Estimated by a model fitted to DFT

Within ML-HSE06, Cu(i) [+2] in Al2O3 (C2/m) (θ-phase) is found to have a migration barrier of 0.33 eV.
The Na_Si–V_Si complex in charge state +1 in SiC (F-43m) (3C) was studied in ML-r2SCAN, where its migration barrier equals 5.41 eV.
Within surrogate r2SCAN, Ag_Si bound to a nearest-neighbour Si vacancy, q = +1 in silicon is found to have a rate-limiting migration barrier of 1.27 eV.
Within ML-predicted HSE06, Zn on interstitial sites, q = 0 in rutile TiO2 is found to have a migration barrier of 0.7 eV.
Sn atom at an interstitial site [+4] in CaF2 (Fm-3m) (fluorite-type) was studied in ML-estimated r2SCAN, where its energy barrier for diffusion (excluding formation) equals 2.61 eV.
Within ML-r2SCAN, migration of interstitial Sb in Sc2O3 (Ia-3) (bixbyite, charge +1) is found to have a long-range migration barrier of 1.25 eV.
Sr in interstitial configuration in the +2 charge state in litharge-type SnO was studied in surrogate HSE06, where its hopping barrier for long-range diffusion equals 0.79 eV.
Within surrogate HSE06, phosphorus migration by the interstitial mechanism in Cu2O (Pn-3m) (cuprite, charge +5) is found to have a kinetic barrier to long-range diffusion of 1.71 eV.
Ar_int in charge state 0 in ZrO2 (P42/nmc) (tetragonal) was studied in ML-estimated r2SCAN, where its kinetic barrier to long-range diffusion equals 1.31 eV.
Within estimated r2SCAN, hafnium migration by the vacancy mechanism in TaN (P-6m2) (WC-type, on N's site, paired with a vacancy of N) is found to have a migration barrier of 4.85 eV.
Cr_int carrying total charge +1 in HfZrO4 (ordered ferroelectric) was studied in ML-predicted HSE06, where its energy barrier for diffusion (excluding formation) equals 2.34 eV.
Ti migration by the interstitial mechanism in Si3N4 (P63/m) (β-phase, charge +3) was studied in ML-estimated HSE06, where its migration enthalpy equals 0.77 eV.
The Ti_Si–V_Si complex in fluorite-type CoSi2 was studied in ML-estimated r2SCAN, where its migration barrier equals 2.14 eV.
The interstitial Ga atom in the -1 charge state in AlAs (zinc-blende) was studied in surrogate r2SCAN, where its hopping barrier for long-range diffusion equals 0.94 eV.
Br_i in the +3 charge state in GaN (wurtzite) was studied in ML-HSE06, where its activation energy for migration equals 1.46 eV.
Zirconium migration by the interstitial mechanism in GaP (F-43m) (zinc-blende, charge 0) was studied in ML-predicted HSE06, where its migration energy equals 1.76 eV.
Interstitially diffusing Br with charge -1 in BN (F-43m) (zinc-blende) was studied in surrogate r2SCAN, where its long-range migration barrier equals 2.54 eV.
Migration of interstitial As in Y3Al5O12 (Ia-3d) (garnet, charge +3) was studied in surrogate r2SCAN, where its migration barrier equals 1.31 eV.
Within surrogate r2SCAN, Ag migration by the interstitial mechanism in C (Fd-3m) (diamond-cubic, charge +2) is found to have a migration energy of 2.26 eV.
Te migration by the vacancy mechanism in AlN (P63mc) (wurtzite, on N's site, paired with a vacancy of N, charge +2) was studied in ML-predicted r2SCAN, where its migration barrier equals 4.8 eV.
Within ML-predicted r2SCAN, Br on Ge moving with a neighbouring V_Ge in charge state +2 in Ge (Fd-3m) (diamond-cubic) is found to have a diffusion barrier of 1.51 eV.
Within surrogate r2SCAN, the 0 state of Ta interstitial in zinc-blende GaSb is found to have a rate-limiting migration barrier of 1.3 eV.
Within ML-HSE06, diffusing Te interstitials carrying total charge 0 in zinc-blende BAs is found to have a long-range migration barrier of 1.73 eV.
B migration by the interstitial mechanism in Y2O3 (Ia-3) (bixbyite, charge +3) was studied in estimated r2SCAN, where its energy barrier for diffusion (excluding formation) equals 2.02 eV.
P_i(+1) in ZnO (P63mc) (wurtzite) was studied in ML-r2SCAN, where its energy barrier for diffusion (excluding formation) equals 1.35 eV.
Within ML-HSE06, Br_int^+1 in ZnSe (F-43m) (zinc-blende) is found to have a migration energy of 0.8 eV.
The -4 state of vacancy-assisted Mn on Hf sites (with V_Hf) in monoclinic HfO2 was studied in estimated r2SCAN, where its activation energy for migration equals 2.92 eV.
Vacancy-mediated B diffusion in CdTe (F-43m) (zinc-blende, on Cd's site, paired with a vacancy of Cd, charge -3) was studied in ML-r2SCAN, where its energy barrier for diffusion (excluding formation) equals 1.79 eV.
Mo_In + V_In complex in the -2 charge state in InP (F-43m) (zinc-blende) was studied in ML-estimated r2SCAN, where its migration barrier equals 1.98 eV.
Within ML-predicted r2SCAN, Be migration by the vacancy mechanism in SnO2 (P42/mnm) (rutile, on Sn's site, paired with a vacancy of Sn, charge -6) is found to have an energy barrier for diffusion (excluding formation) of 1.92 eV.
Te_O + V_O complex carrying total charge +2 in La2O3 (hexagonal) was studied in ML-estimated r2SCAN, where its migration barrier equals 2.36 eV.
The +1 state of Br(i) in ZnTe (zinc-blende) was studied in surrogate r2SCAN, where its migration enthalpy equals 0.59 eV.